Compound & Symmetry & Case & Functional & Remark & Result \\
\hline
amorphous Si60Mg36Ti4 oxynitride with 31% N & - & - & an ML model of a learned potential & - & density 2.75 g/cm3 \\
ordered Ca₃Zr₀.₅Ti₀.₅P₂O₂ & R3̄m, No. 166 & - & ML-r²SCAN+rVV10 & - & E_form -2.35 eV/atom \\
Cd3Ga2Te6 & R3 & - & ML-r²SCAN+rVV10 & - & incompressibility 31.5 GPa \\
NaCdBS₃ & Cc, No. 9 & (111̄) slab & ML-r²SCAN+rVV10 & - & specific surface energy 0.45 J/m² \\
BeV₁₂FeNi₅Au₅ & Cmmm, No. 65 & - & ML-DFT (r2SCAN) & - & incompressibility 162 GPa \\
Mg & Fm3̄m, No. 225 & single iridium impurity atom & ML-DFT (r2SCAN) & - & impurity solution energy relative to its pure element -1.04 eV \\
NiAs on InAlAs₂(001) & - & - & ML-r²SCAN with HSE06 band edges & this method failed a lab check & barrier height Φ_Bn 0.66 eV \\
Ag4CdGe2S7 & Cc & Ag vacancy, in the growth that favours it most & ML-r²SCAN with HSE06 band edges & further charges may be stable & defect formation energy E^f for a mid-gap Fermi level 0.20 eV \\
LaPb₃ on AlP(001) & - & - & ML-DFT (r2SCAN) & - & areal energy density of the interface 0.35 J/m² \\
ordered Mg₀.₂₅Cd₀.₇₅Te & P4̄3m, No. 215 & (110) slab & ML-r²SCAN+rVV10 & - & specific surface energy 0.40 J/m² \\
P & P6₃/mmc, No. 194 & single nickel impurity atom & ML-r²SCAN+rVV10 & - & impurity solution energy relative to its pure element 0.55 eV \\
In₄Sb₂S₉ & P2₁/m, No. 11 & - & ML-DFT (r2SCAN) & without LO-TO splitting & maximum zone-center phonon frequency (no LO-TO splitting) 354 cm⁻¹ \\